RhPtLiO4 (Imma) by ML-r2SCAN+U (remark: without LO-TO splitting) → highest Γ-point phonon frequency 622 cm^-1
Ta4Y10O25 (Pm) by ML-r2SCAN+U (remark: without LO-TO splitting) → highest Γ-point phonon frequency 852 cm^-1
ordered W0.5Mo0.5Cr7 (Cm) by ML-r2SCAN (remark: without LO-TO splitting) → highest Γ-point phonon frequency 331 cm^-1
Na7MgGe8P9 (P-1) by ML-r2SCAN+rVV10 (remark: without LO-TO splitting) → highest Γ-point phonon frequency 388 cm^-1
RuWV6 (Amm2) by ML-r2SCAN (remark: without LO-TO splitting) → highest Γ-point phonon frequency 323 cm^-1
InBiS3 (Ama2) by ML-r2SCAN+rVV10 (remark: without LO-TO splitting) → highest Γ-point phonon frequency 304 cm^-1
ordered HgI1.5Br1.5 (C2) by ML-r2SCANh (remark: without LO-TO splitting) → highest Γ-point phonon frequency 197 cm^-1
WCu2S7 (P63/mmc) by ML-r2SCAN+rVV10 (remark: without LO-TO splitting) → highest Γ-point phonon frequency 539 cm^-1
Si2Ge2Te3S3 (P-4) by ML-r2SCAN+rVV10 (remark: without LO-TO splitting) → highest Γ-point phonon frequency 526 cm^-1
Zr2FeNi8TeO16 (P-3) by ML-r2SCAN+U (remark: without LO-TO splitting) → highest Γ-point phonon frequency 695 cm^-1
ThMnS3 (C2) by ML-r2SCAN+rVV10 (remark: without LO-TO splitting) → highest Γ-point phonon frequency 343 cm^-1
Bi4Y2O9 (C2) by ML-r2SCANh (remark: without LO-TO splitting) → highest Γ-point phonon frequency 613 cm^-1
Y3Hf11 (Immm) by ML-r2SCAN (remark: without LO-TO splitting) → highest Γ-point phonon frequency 171 cm^-1
Ti9Si2C14 (C2) by ML-r2SCAN (remark: without LO-TO splitting) → highest Γ-point phonon frequency 1179 cm^-1
InIrRuZr (F-43m) by ML-r2SCAN (remark: without LO-TO splitting) → highest Γ-point phonon frequency 204 cm^-1
Na3BS3 (P21/c) by ML-r2SCAN (remark: without LO-TO splitting) → highest Γ-point phonon frequency 807 cm^-1
ScFeLi2O4 (I-4m2) by ML-r2SCAN+U+rVV10 (remark: without LO-TO splitting) → highest Γ-point phonon frequency 623 cm^-1
CrCaGe2O6 (P21/c) by ML-r2SCAN+U (remark: without LO-TO splitting) → highest Γ-point phonon frequency 844 cm^-1
In3RbP2Te2 (P-4m2) by ML-r2SCAN+rVV10 (remark: without LO-TO splitting) → highest Γ-point phonon frequency 312 cm^-1
ZnSeAsP (Cc) by ML-r2SCAN+rVV10 (remark: without LO-TO splitting) → highest Γ-point phonon frequency 397 cm^-1
Au2SnAg2Se6 (Pna21) by ML-r2SCAN (remark: without LO-TO splitting) → highest Γ-point phonon frequency 244 cm^-1
Sn2Li2O3 (I213) by ML-HSE06 (remark: without LO-TO splitting) → highest Γ-point phonon frequency 684 cm^-1
YCu2CsO4 (Ama2) by ML-r2SCAN (remark: without LO-TO splitting) → highest Γ-point phonon frequency 620 cm^-1
Cd3MnTe4 (I-42m) by ML-r2SCAN (remark: without LO-TO splitting) → highest Γ-point phonon frequency 178 cm^-1
ZrIn2Br2Cl4 (C2/m) by ML-r2SCAN+rVV10 (remark: without LO-TO splitting) → highest Γ-point phonon frequency 314 cm^-1
Al2GePoS2 (Imm2) by ML-r2SCAN (remark: without LO-TO splitting) → highest Γ-point phonon frequency 482 cm^-1
HgSn2Be2Te3Se2 (I-42m) by ML-r2SCAN+rVV10 (remark: without LO-TO splitting) → highest Γ-point phonon frequency 511 cm^-1
Cs5Rb5H15Pt2Au3 (P-1) by ML-r2SCAN (remark: without LO-TO splitting) → highest Γ-point phonon frequency 2179 cm^-1
SnK2O3 (Pnma) by ML-r2SCAN (remark: without LO-TO splitting) → highest Γ-point phonon frequency 701 cm^-1
Mo2YFr9F24 (Pca21) by ML-r2SCAN+U (remark: without LO-TO splitting) → highest Γ-point phonon frequency 639 cm^-1
KLiSi2O5·2H2O (C2/c) by ML-r2SCAN (remark: without LO-TO splitting) → highest Γ-point phonon frequency 3635 cm^-1
FeNa2GeSe4 (Pmn21) by ML-r2SCAN (remark: without LO-TO splitting) → highest Γ-point phonon frequency 284 cm^-1